Output of a DFT surrogate for possibly hypothetical materials (not simulated directly)

Calculations on the 1L-MoSe₂/Ag (110) interface with ML-r2SCAN+rVV10 yield an unrelaxed work of separation W_sep of 0.77 J m-2. Calculations on the 1L-MoSe₂/Ca₂N interface with ML-r2SCAN+rVV10 yield an unrelaxed work of separation W_sep of 1.55 J m-2. With ML-r2SCAN+rVV10, we obtain for monolayer antimonene on Ti(10-11) an unrelaxed work of separation W_sep of 3.66 J m-2. Calculations on monolayer MoSi2N4 on Td-WTe2 with ML-r2SCAN+rVV10 yield an unrelaxed work of separation W_sep of 0.26 J m-2. Calculations on the 1L-HfS₂/Al (100) interface with ML-r2SCAN+rVV10 yield an unrelaxed work of separation W_sep of 0.39 J m-2. With ML-r2SCAN+rVV10, we obtain for the 1L-HfS₂/NiSi₂ (110) interface an unrelaxed work of separation W_sep of 0.36 J m-2. Calculations on the 1L-PtTe₂/VTe₂ interface with ML-r2SCAN+rVV10 yield an unrelaxed work of separation W_sep of 0.30 J m-2. With ML-r2SCAN+rVV10, we obtain for monolayer SnSe2 on RhTe2 an unrelaxed work of separation W_sep of 0.33 J m-2. Calculations on the 1L-MoSSe (S side down)/NbS₂ interface with ML-r2SCAN+rVV10 yield an unrelaxed work of separation W_sep of 0.34 J m-2. With ML-r2SCAN+rVV10, we obtain for the 1L-PdSe₂/Ru (11-20) interface an unrelaxed work of separation W_sep of 5.27 J m-2. Calculations on monolayer MoS2 on Mg(0001) with ML-r2SCAN+rVV10 yield an unrelaxed work of separation W_sep of 0.64 J m-2. Calculations on the 1L-PtSe₂/Sn (101) interface with ML-r2SCAN+rVV10 yield an unrelaxed work of separation W_sep of 0.48 J m-2. With ML-r2SCAN+rVV10, we obtain for monolayer SnSe on TiC(100) an unrelaxed work of separation W_sep of 0.75 J m-2. With ML-r2SCAN+rVV10, we obtain for the 1L-BiOBr/TaSe₂ interface an unrelaxed work of separation W_sep of 0.23 J m-2. Calculations on the 1L-α-In₂Se₃ (octahedral In down)/Ru (11-20) interface with ML-r2SCAN+rVV10 yield an unrelaxed work of separation W_sep of 4.66 J m-2. With ML-r2SCAN+rVV10, we obtain for the 1L-InSe/TaSe₂ interface an unrelaxed work of separation W_sep of 0.24 J m-2.